Machine-learning estimates, not calculations

When the Ca_In-Si_In complex in bixbyite In2O3 is calculated with ML-HSE06 (remark: shallow levels aren't counted), the thermodynamic charge transition level (+1/0) from the valence band is 0.7 eV.
When the K interstitial as a nearest neighbour of substitutional Na on the Ce site in fluorite CeO2 is calculated with ML-HSE06 (remark: shallow levels aren't counted), the transition level for +1/0 relative to the VBM is 0.72 eV.
When mobile interstitial Ru with charge +2 in monoclinic HfO2 is calculated with estimated r2SCAN, the diffusion barrier is 3.5 eV.
When a Sb_Ge substitution paired with yttrium at a germanium site in rutile GeO2 is calculated with ML-estimated HSE06, the binding energy associated with Sb_Ge(+1) + Y_Ge(-1) → Sb_Ge–Y_Ge(0) is 0.43 eV.
We ran ML-HSE06 on the nearest-neighbour pair of a single Ga atom replacing Si and Y at a site normally held by Si in β-Si3N4 (remark: shallow levels aren't counted) and found that its ε(-1/-2) above the valence band maximum is 1.73 eV.
When the Ge_Ga-Ni_Ga complex in wurtzite GaN is calculated with ML-estimated HSE06, the binding energy for E_F pinned at the valence band's top is -0.17 eV.
When one As atom in place of a host Hf atom with As occupying one Hf site as its nearest neighbour in HfZrO4 (space group Pc) (an ordered alloy) is calculated with estimated HSE06, the defect-pair binding energy for As_Hf(-1) + As_Hf(-1) → As_Hf–As_Hf(-2) is 0.35 eV.
We ran ML-estimated HSE06 on nitrogen at an arsenic site beside chlorine on the arsenic site in c-BAs and found that its binding energy (positive if they attract) (Fermi level at mid-gap) is 0.6 eV.
We ran ML-estimated HSE06 on substitutional gallium on the titanium sublattice paired with indium at a titanium site in rutile TiO2 and found that its energy lowering upon pairing, Ga_Ti(0) + In_Ti(0) → Ga_Ti–In_Ti(0) is 0.51 eV.
We ran ML-estimated HSE06 on Ru on Si's site next to Se on Ge's site in SiGe, ordered as zinc blende (the real alloy is random) (remark: shallow levels aren't counted) and found that its thermodynamic +2/+1 level above the valence band is 0.3 eV.
When Li substituting for Zn in the first coordination shell of C at an interstitial site in cubic ZnSe is calculated with ML-predicted HSE06, the charge-conserving binding energy for Li_Zn(-1) + C_i(+1) → Li_Zn–C_i(0) is 0.89 eV.
We ran estimated HSE06 on substitutional Sn on the Si site adjacent to the V_Si defect in α-quartz SiO2 (remark: shallow levels aren't counted) and found that its 0/-1 thermodynamic level below the CBM is 4.59 eV.
When Al at a site normally held by Zn and Re at a site normally held by Zn on neighbouring sites in wurtzite ZnO is calculated with ML-estimated HSE06 (remark: shallow levels aren't counted), the +4/+3 level, VBM-referenced is 0.71 eV.
When As migration by the interstitial mechanism in ZnTe (space group F-43m) (zinc-blende, charge 0) is calculated with ML-r2SCAN, the rate-limiting migration barrier is 0.36 eV.
When Mg replacing a Cd atom next to a N atom occupying a Te site in zinc-blende CdTe (space group F-43m) is calculated with surrogate HSE06, the pair binding energy (Mg_Cd(0) + N_Te(-1) → Mg_Cd–N_Te(-1)) is 0.32 eV.
We ran estimated HSE06 on In replacing a Zn atom beside Ge at a Zn site in zinc-blende ZnS and found that its binding energy for Ge_Zn(0) + In_Zn(0) → Ge_Zn–In_Zn(0) is 0.25 eV.